amorphous Sn18.6Zn10.8P6.5O64.2 / ML-r2SCAN+rVV10 (remark: a learned potential made the glass) / Young's modulus of elasticity: 100 GPa
amorphous Si49K29Na22 oxide / ML-r2SCAN+rVV10 (remark: a learned potential made the glass) / Young's modulus of elasticity: 39 GPa